Estimates for ideal, clean interfaces

| formula | theory | work of separation [J/m²] |
|---|---|---|
| B35 CoSn (10-10) covered by tetragonal Cr5B3 (001) | estimated r2SCAN+rVV10 | 4.2 |